formula & space group & case & theory & remark & result \\
\hline
CdSe/CdTe$_{0.5}$S$_{0.5}$, (001) orientation, at the in-plane lattice constant of GaSb & - & - & ML-HSE06 + SOC & this method failed a lab check & electron barrier from the first layer into the second 0.3 eV \\
CoAl (110) coating on Nb$_{2}$O$_{5}$ (111) & - & - & ML-r2SCAN+rVV10 with HSE06 band edges & - & electron barrier 0.4 eV \\
Cu(001) on Pd-ended PdCoO2(0001) (delafossite structure) & - & - & ML-r2SCAN+rVV10 & this method failed a lab check & work of separation 4.2 J/m² \\
Sr3RuO5 & Immm & - & ML-r2SCAN meta-GGA & - & bulk modulus 124 GPa \\
MgGeO3 & Cmcm & V on Ge's site & ML-HSE06 hybrid DFT & further charges may be stable & transition level above valence band (+1/0) 2.0 eV \\
Nb$_{3}$Ga$_{6}$Cu$_{6}$Pt$_{2}$ & P4/mmm & - & ML-r2SCAN meta-GGA & - & estimated band gap 0.0 eV \\
YPt$_{8}$Sb$_{2}$ & I4/m & - & ML-r2SCAN meta-GGA & - & formation energy -0.5 eV/atom \\
LaScO$_{3}$ & Pnma & O vacancy diffusion, ion charge: -2, path: the easiest & ML-r2SCAN on a learned potential's paths & - & migration barrier 0.5 eV \\
(11$\bar{2}$) HfTeO$_{5}$ surface & C2/c & from the bulk band edges & ML-HSE06 hybrid DFT & - & ionization energy 8.4 eV \\
Cd in Ti at 600 K & - & - & ML-r2SCAN meta-GGA & - & free energy of segregation to grain boundaries -0.3 eV \\
CoSe bilayer & - & - & ML-r2SCAN+rVV10 & this method failed a lab check & work of separation 0.38 J/m² \\
amorphous Te$_{70}$Se$_{18}$Ge$_{12}$ & - & - & ML-r2SCAN+D3 & a learned potential made the glass & formation energy 0.1 eV/atom \\
cubic Na$_{2}$Se (111)/monoclinic Ga$_{2}$O$_{3}$ (100) interface & - & - & ML-r2SCAN+rVV10 with HSE06 band edges & - & valence offset (film less substrate) 2.5 eV \\
NiCo3Te8 & R-3m & (0001) surface & ML-r2SCAN+rVV10 & - & surface energy 0.3 J/m2 \\
Li$_{2}$CuVO$_{4}$ & Pna2$_{1}$ & - & ML-r2SCAN meta-GGA & - & estimated band gap 1.4 eV \\
NaSbO3/NaTaO3 on GdScO3(001) & - & - & an ML model of a dielectric-dependent hybrid + SOC & this method failed a lab check & hole barrier from the first layer into the second -0.4 eV \\
amorphous Cu71Ni16Ga8Fe5 & - & - & ML-r2SCAN meta-GGA & a learned potential made the glass & formation energy 0.1 eV/atom \\
KInTe$_{2}$ & I$\bar{4}$2d & temperature: 300 & ML-r2SCAN+rVV10 & - & mean lattice thermal conductivity with one isotope of each element at 300 K by the Boltzmann equation in r2SCAN 0.4 W/(m K) \\
largely disordered SbZr/amorphous HfO$_{2}$ interface & - & - & ML-r2SCAN meta-GGA & a learned potential made the glass & unrelaxed work of separation 1.8 J/m² \\
MgIrSi & Pnma & - & ML-r2SCAN meta-GGA & - & shear modulus 63 GPa \\
WNiB$_{2}$ & Pnma & - & ML-r2SCAN meta-GGA & - & formation energy -0.3 eV/atom \\
FeNi/amorphous Al$_{2}$O$_{3}$ interface & - & - & ML-r2SCAN meta-GGA & a learned potential made the glass & unrelaxed work of separation 1.6 J/m² \\
Zn$_{2}$TeI$_{3}$ & P2$_{1}$/c & - & ML-r2SCAN+rVV10 and HSE06 & - & electronic permittivity 4.9 \\
(010) SrZn$_{4}$InNi$_{6}$ surface & P1 & - & ML-r2SCAN meta-GGA & - & work function 3.7 eV \\
Ga$_{0.5}$In$_{0.5}$P/GaP$_{0.5}$As$_{0.5}$, (110) orientation, at the in-plane lattice constant of AlAs & - & - & ML-HSE06 + SOC & this method failed a lab check & electron barrier from the first layer into the second 0.0 eV \\
YLuFe$_{4}$P$_{13}$Au & P$\bar{3}$m1 & - & ML-r2SCAN meta-GGA & - & shear modulus 108 GPa \\
Bi$_{0.5}$Y$_{0.5}$GaO$_{3}$/SrSnO$_{3}$, (001) orientation, at the in-plane lattice constant of SrTiO$_{3}$ & - & - & an ML model of a dielectric-dependent hybrid + SOC & this method failed a lab check & hole barrier from the first layer into the second 1.7 eV \\
tetragonal CdSiAs$_{2}$ (101) covered by cubic GaSb (100) & - & - & ML-r2SCAN+rVV10 & this method failed a lab check & work of separation 0.9 J/m² \\
Ta2NiSe3O3 & C2/m & - & ML-r2SCAN+rVV10 & without LO-TO splitting & highest zone-center phonon frequency 718 cm-1 \\
Pd$_{2}$NiBr$_{5}$ & I4mm & - & ML-r2SCAN+U+rVV10 & - & mean electron effective mass 2.1 m_e \\
P-3m1 Sb2Te(0001) on Pmn21 Ag3PSe4(110) & - & - & ML-r2SCAN+rVV10 & this method failed a lab check & work of separation 0.3 J/m² \\
amorphous Al91Si9 oxynitride with 45% N & - & - & ML-r2SCAN with HSE06's shift & a learned potential made the glass; this method failed a lab check & estimated Tauc gap 4.4 eV \\